Machine-learning estimates for real and hypothetical materials:

We ran ML-HSE on lanthanum oxyselenide (Pm, no. 6) and found that its high-frequency dielectric constant is 5.0.
We ran ML-HSE06, on the structure from r2SCANh on Cs3LiIrO4 (C2/c) and found that its electronic contribution to the relative permittivity at the HSE06 level is 3.5.
We ran ML-r²SCAN on Bi4O9Zn (P2/c, no. 13) and found that its high-frequency dielectric constant is 5.9.
When HgMn5Rb2Te8Tl2 (P21212, no. 18) is calculated with ML-r²SCAN, the ε∞ (r2SCAN) is 7.6.
We ran ML-HSE on KHSO4·H2O (Cc, no. 9) and found that its high-frequency dielectric constant is 2.1.
We ran ML-HSE on Ba3BrGaS4 (Pnma, no. 62) and found that its high-frequency dielectric constant is 4.5.
When AlO6SbV (P42nm, no. 102) is calculated with ML-HSE06, on the structure from r2SCAN+U, the high-frequency dielectric constant is 4.7.
We ran ML-HSE on Mg2P5SbSnZn (Pmn21, no. 31) and found that its high-frequency dielectric constant is 8.
We ran ML-r²SCAN on SrPa2O6 (Pnma) and found that its high-frequency dielectric constant is 4.3.
We ran ML-r2SCAN and r2SCAN+rVV10 on Ag2ZnSiTe4 (I-4) and found that its high-frequency dielectric constant is 9.
We ran ML-HSE on As2K2Pd (Cmcm, no. 63) and found that its high-frequency dielectric constant is 7.0.
We ran ML-r2SCAN and HSE06 on IrNa4O4 (C2/m, no. 12) and found that its high-frequency dielectric constant is 3.4.